According to ML-DFT-r2SCAN, La₂Co₃Cd in Pmc2₁ has a shear elastic modulus of 21.2 GPa.
At the ML-r²SCAN+rVV10 level, ordered Ga₃Sb₃.₆₂₅P₀.₃₇₅ in P-4m2 shows a shear elastic modulus of 33.2 GPa.